# Properties predicted by machine learning (not simulated directly)

[ML-r2SCAN with HSE06 band edges] CdSiO3 (cadmium metasilicate) [P-1, No. 2], substitutional C impurity at the O site (remark: further charges may be stable): (+/0) charge transition level below the CBM = 1.7 eV
[ML-DD-RSH-CAM] RbBiF6 [R-3], interstitial Rb (remark: further charges may be stable): (+/0) charge transition level below the CBM = 1.9 eV
[ML-HSE] Sr4Zn2CdAg2O9 [C2/m], F on O's site (remark: further charges may be stable): (+/0) charge transition level below the CBM = 0.3 eV
[ML-r2SCAN+rVV10 with HSE06 band edges] SrY3BiSe7 [I-4c2], La on Sr's site (remark: further charges may be stable): (+/0) charge transition level below the CBM = 0.0 eV
[ML-DD-RSH-CAM] Sr5Hf3Mg9VN15 [I41/a, No. 88], substitutional Al impurity at the Mg site (remark: further charges may be stable): (+/0) charge transition level below the CBM = 0.4 eV
[ML-r2SCAN with HSE06 band edges] BaSrB2O5 [P21/c, No. 14], Sr-on-Ba antisite defect (remark: further charges may be stable): (+/0) charge transition level below the CBM = 5.3 eV
[ML-DD-RSH-CAM] Cs2NdYTe4 [R-3m, No. 166], Cs interstitial (remark: further charges may be stable; 4f levels left out): (+/0) charge transition level below the CBM = 0.1 eV
[ML-r2SCAN with HSE06 band edges] beta-magnesium pyrovanadate, substitutional Y impurity at the Mg site (remark: further charges may be stable): (+/0) charge transition level below the CBM = 1.3 eV
[ML-r2SCAN with HSE06 band edges] Li6Ti2O7 [P-1, No. 2], substitutional Mg impurity at the Li site (remark: further charges may be stable): (+/0) charge transition level below the CBM = 0.8 eV
[ML-r2SCAN with HSE06 band edges] Sr3VN3 [Cmcm, No. 63], N vacancy (remark: further charges may be stable): (+/0) charge transition level below the CBM = 0.7 eV
[ML-HSE] MgZn2N2 [P-3m1, No. 164], substitutional Al impurity at the Zn site (remark: further charges may be stable): (+/0) charge transition level below the CBM = 0.0 eV
[ML-HSE] BiI3 (bismuth(III) iodide) [R-3, No. 148], substitutional Sn impurity at the Bi site (remark: further charges may be stable): (+/0) charge transition level below the CBM = 1.9 eV
[ML-HSE] chalcopyrite Ga0.5Al0.5N, N interstitial (remark: further charges may be stable): (+/0) charge transition level below the CBM = 1.9 eV
[ML-r2SCAN with HSE06 band edges] Ca4Te3S [P2/c], F on Te's site (remark: further charges may be stable): (+/0) charge transition level below the CBM = 0.0 eV
[ML-r2SCAN+rVV10 with HSE06 band edges] Ba3Sc4Te8S [Immm, No. 71], substitutional Cl impurity at the S site (remark: further charges may be stable): (+/0) charge transition level below the CBM = 0.0 eV
[ML-HSE] AgAlO2 [Pna21], interstitial H (remark: further charges may be stable): (+/0) charge transition level below the CBM = 0.1 eV
[ML-HSE] α-PbO2-type magnesium difluoride, substitutional S impurity at the F site (remark: further charges may be stable): (+/0) charge transition level below the CBM = 6.0 eV
[ML-r2SCAN with HSE06 band edges] Hf3Ni4Bi4 [I-42m, No. 121], interstitial H atom (remark: further charges may be stable): (+/0) charge transition level below the CBM = 0.0 eV
[ML-HSE] BaCa2O3 [Immm, No. 71], substitutional Sr impurity at the Ba site (remark: further charges may be stable): (+/0) charge transition level below the CBM = 3.9 eV
[ML-HSE] Li4MgZn3S10 [P-1, No. 2], substitutional F impurity at the S site (remark: further charges may be stable): (+/0) charge transition level below the CBM = 2.2 eV
[ML-HSE] Ta2Pd3Se8 [Pbam, No. 55], substitutional Mo impurity at the Ta site (remark: further charges may be stable): (+/0) charge transition level below the CBM = 0.4 eV
[ML-HSE] BaTaF7 [Pa-3, No. 205], substitutional Nb impurity at the Ta site (remark: further charges may be stable): (+/0) charge transition level below the CBM = 6.6 eV
[ML-HSE] Na2S (sodium monosulfide) [Fm-3m, No. 225], substitutional F impurity at the S site (remark: further charges may be stable): (+/0) charge transition level below the CBM = 0.6 eV
[ML-r2SCAN with HSE06 band edges] ordered Mg0.75Zn0.25O [P-43m, No. 215], substitutional Al impurity at the Zn site (remark: further charges may be stable): (+/0) charge transition level below the CBM = 0.1 eV
[ML-r2SCAN with HSE06 band edges] SrSnTeO6 [P312], N on O's site (remark: further charges may be stable): (+/0) charge transition level below the CBM = 3.3 eV
[ML-r2SCAN+rVV10 with HSE06 band edges] C18H32CdN6O8 [C2, No. 5], substitutional I impurity at the O site (remark: further charges may be stable): (+/0) charge transition level below the CBM = 3.2 eV
[ML-HSE] Sr2InTaO6 [I4/m], interstitial H (remark: further charges may be stable): (+/0) charge transition level below the CBM = 1.3 eV
[ML-r2SCAN with HSE06 band edges] MnZnPdO4 [Cm, No. 8], substitutional Pt impurity at the Zn site (remark: further charges may be stable): (+/0) charge transition level below the CBM = 0.4 eV
[ML-r2SCAN+rVV10 with HSE06 band edges] BiCuO2 [P21/m], Ca on Cu's site (remark: further charges may be stable): (+/0) charge transition level below the CBM = 0.0 eV
[ML-HSE] BaSi6ON8 [Imm2], Zn on Si's site (remark: further charges may be stable): (+/0) charge transition level below the CBM = 4.9 eV
[ML-HSE] SrLaAgSe2S [Cmcm, No. 63], substitutional Tm impurity at the Sr site (remark: further charges may be stable; 4f levels left out): (+/0) charge transition level below the CBM = 0.0 eV
[ML-r2SCAN with HSE06 band edges] Sn3CO8 [Immm, No. 71], C-on-Sn antisite defect (remark: further charges may be stable): (+/0) charge transition level below the CBM = 2.4 eV